Estimated by a model fitted to DFT

compound  symmetry  system  functional  result
quartz-type GeO2  -  Ga-on-Ge substitution directly beside S on the O sublattice  ML-HSE06  binding energy of the neutral pair 1.85 eV
β-Si3N4  -  substitutional Ti on the Si site as a nearest neighbour of Sc substituting for Si  estimated HSE06  energy lowering upon pairing, Sc_Si(+1) + Ti_Si(0) → Sc_Si–Ti_Si(+1) 0.33 eV
litharge-type SnO  -  substitutional Mn on the Sn site and a single Zr atom replacing Sn side by side  ML-estimated HSE06  reaction energy gain for Mn_Sn(0) + Zr_Sn(0) → Mn_Sn–Zr_Sn(0) 0.15 eV
monoclinic HfO2  -  Y occupying one Hf site and interstitial Hf on neighbouring sites  ML-estimated HSE06  binding energy for all-neutral constituents 4.94 eV
θ-Al2O3  -  vacant Al site immediately neighbouring Be at a site normally held by Al  ML-predicted HSE06  charge-conserving binding energy for Be_Al(-1) + v_Al(-1) → Be_Al–v_Al(-2) -0.13 eV
β-Ga2O3  -  N_O-Cu_i complex  ML-estimated HSE06  complex binding energy, N_O(-1) + Cu_i(+1) → N_O–Cu_i(0) 0.92 eV
diamond cubic Si  Fd-3m  Cr at an interstitial site next to Ag at a site normally held by Si  ML-HSE06  binding energy (positive if they attract) (Ag_Si(0) + Cr_i(+1) → Ag_Si–Cr_i(+1)) 1.03 eV
CuAu-type InGaAs2  -  Sb_Ga-Zr_Ga complex, an ordered alloy  estimated HSE06  binding energy associated with Sb_Ga(+2) + Zr_Ga(+1) → Sb_Ga–Zr_Ga(+3) -0.52 eV
germanium  -  nearest-neighbour configuration of the Te_Ge substitutional defect and S on the Ge sublattice  ML-predicted HSE06  binding energy of the 0 complex 1.67 eV
α-quartz SiO2  -  Hf on the Si sublattice and Te occupying one O site side by side  ML-predicted HSE06  binding energy for Hf_Si(0) + Te_O(0) → Hf_Si–Te_O(0) 0.44 eV
zircon-type ZrSiO4  -  F_O-Ge_Si pair  estimated HSE06  association energy for F_O(+1) + Ge_Si(0) → F_O–Ge_Si(+1) 0.19 eV
wurtzite BeO  -  V_Be-N_i complex  ML-HSE06  binding energy (positive if they attract) (v_Be(-2) + N_i(0) → v_Be–N_i(-2)) 1.15 eV
zinc-blende InP  -  boron in place of one indium atom paired with a Lu_In substitution  surrogate HSE06  complex binding energy for total charge 0 0.08 eV
zinc-blende GaAs  -  Mo at a Ga site paired with a Te atom occupying an As site  estimated HSE06  complex binding energy for total charge 0 0.68 eV
diamond  -  C_i interstitial next to a F_i interstitial  estimated HSE06  complex binding energy with E_F at mid-gap 1.61 eV
wurtzite GaN  -  single Cl interstitial in the first coordination shell of the C-on-N substitution  ML-predicted HSE06  binding energy associated with C_N(-1) + Cl_i(+1) → C_N–Cl_i(0) 1.39 eV